# Surrogate-model predictions for materials that may not exist

ML-r2SCAN meta-GGA run on orthorhombic ZnPr2SrO5 (Pnma, #62), at 300 K finished: median speed (heat carriers) = 2.56 km/s
ML-r2SCAN+U run on monoclinic CdCuO2 (C2/c, #15), at 300 K finished: median speed (heat carriers) = 2.56 km/s
ML-r2SCAN meta-GGA run on triclinic Nb2CaSe2S2 (P-1, #2), at 300 K finished: median speed (heat carriers) = 2.75 km/s
ML-r2SCAN meta-GGA run on AgCdZnAlTe4 (I-4), at 300 K finished: median speed (heat carriers) = 1.68 km/s
ML-r2SCAN meta-GGA run on rhombohedral BaZnSe2O8 (R-3, #148), at 300 K finished: median speed (heat carriers) = 2.20 km/s
ML-r2SCAN meta-GGA run on KVO2(SbO3)2 (P-1), at 300 K finished: median speed (heat carriers) = 2.15 km/s
ML-r2SCAN+U run on monoclinic GaMnAgF6 (C2/c, #15), at 300 K finished: median speed (heat carriers) = 1.62 km/s
ML-r2SCAN meta-GGA run on trigonal KCdZn2B2O6F (P-31c, #163), at 300 K finished: median speed (heat carriers) = 2.41 km/s